- Pd3Sn on GaAs(001): ML-r2SCAN with HSE06 band edges (remark: this method failed a lab check) E$_{F}$ − E$_{v}$ at the interface 0.54 eV
- ZnO(0001) with a ScSi overlayer: ML-r2SCAN with HSE06 band edges (remark: this method failed a lab check) E$_{F}$ − E$_{v}$ at the interface 3.18 eV